Machine-learning estimates, not calculations

We ran ML-r2SCAN+rVV10 on Be(0001) deposited on TiSi₂(111) (C54 type) (remark: this method has passed no lab check, and failed one on pairs that react) and found that its interfacial cleavage energy is 1.94 J m⁻².
When the orthorhombic CaSnO₃(010)/HfSe₃(001) interface is calculated with ML-r2SCAN+rVV10, the work of separation (WoS) is 0.43 J m⁻².
When the Ge(110)/AlInP₂(112) [zincblende (110)] interface is calculated with ML-r2SCAN+rVV10, the work of separation (WoS) is 2.11 J m⁻².
When the AgGaSe₂(103)/BaZnOS(110) interface is calculated with ML-r2SCAN+rVV10, the work of separation (WoS) is 0.75 J m⁻².
We ran ML-r2SCAN+rVV10 on the FeNi₃(100)/K₂Se₃(010) interface (remark: this method failed a lab check: work of separation) and found that its work of separation (WoS) is 2.63 J m⁻².
When the InSe(0001) (P6₃/mmc)/cubic CdS(111)B interface is calculated with ML-r2SCAN+rVV10, the work of separation (WoS) is 0.37 J m⁻².
When Cmcm ScGe(111) on I4/m Ti4O5(100) is calculated with ML-r2SCAN+rVV10, the work of separation (WoS) is 2.06 J m⁻².
When the CuAl₂(101)/BaAgP(0001) interface is calculated with ML-r2SCAN+rVV10 (remark: this method failed a lab check: work of separation), the work of separation (WoS) is 0.83 J m⁻².
We ran ML-r2SCAN+rVV10 on the ZrN(100)/Ti₄O₅(001) interface and found that its work of separation (WoS) is 2.14 J m⁻².
When the SrSn(001)/hexagonal La(0001) interface is calculated with ML-r2SCAN+rVV10, the work of separation (WoS) is 1.49 J m⁻².
We ran ML-r2SCAN+rVV10 on the TaN(112̄0) (P6̄2m)/Ni₃Se₂(101̄1) interface and found that its work of separation (WoS) is 1.04 J m⁻².
We ran ML-r2SCAN+rVV10 on Ti(0001) deposited on zircon-type ScPO₄(100) (remark: this method failed a lab check: a work of adhesion's change between two substrates) and found that its interfacial cleavage energy is 1.49 J m⁻².
We ran ML-r2SCAN+rVV10 on Fm-3m ThSe(100) on Pa-3 PdAs2(100) and found that its work of separation (WoS) is 2.25 J m⁻².
When Pnma IrGe(001) on Pmc21 AlGaN2(100) [wurtzite (11-20)] is calculated with ML-r2SCAN+rVV10 (remark: this method failed a lab check: work of separation), the work of separation (WoS) is 2.33 J m⁻².
When the CoSi(110)/Pd₁₆S₇(110) interface is calculated with ML-r2SCAN+rVV10, the work of separation (WoS) is 3.37 J m⁻².
When the AlSb(110)/cubic CdS(110) interface is calculated with ML-r2SCAN+rVV10, the work of separation (WoS) is 1.43 J m⁻².
We ran ML-r2SCAN+rVV10 on the Pt₃Ge(101)/cubic ZnS(110) interface (remark: this method failed a lab check: work of separation) and found that its work of separation (WoS) is 1.07 J m⁻².
When the NbRu(101)/CoGa₃(001) interface is calculated with ML-r2SCAN+rVV10, the work of separation (WoS) is 3.65 J m⁻².
We ran ML-r2SCAN+rVV10 on the Tl(0001)/Y₆WO₁₂(112̄0) interface (remark: this method failed a lab check: work of separation) and found that its work of separation (WoS) is 0.67 J m⁻².
When Re(0001) deposited on tugarinovite-type MoO₂(100) is calculated with ML-r2SCAN+rVV10 (remark: this method has passed no lab check, and failed one on pairs that react), the interfacial cleavage energy is 2.13 J m⁻².
When the TiAl₃(101)/Ta(100) interface is calculated with ML-r2SCAN+rVV10, the work of separation (WoS) is 3.97 J m⁻².
We ran ML-r2SCAN+rVV10 on I41/amd YSi2(103) on Fd-3m YPt2(100) and found that its work of separation (WoS) is 2.94 J m⁻².
When the Hf₅Ge₃(101̄0)/RuSb₂(110) interface is calculated with ML-r2SCAN+rVV10 (remark: this method failed a lab check: work of separation), the work of separation (WoS) is 2.67 J m⁻².
When Y(0001) deposited on rock salt-type KCl(001) is calculated with ML-r2SCAN+rVV10 (remark: this method failed a lab check: a work of adhesion's change between two substrates), the interfacial cleavage energy is 0.45 J m⁻².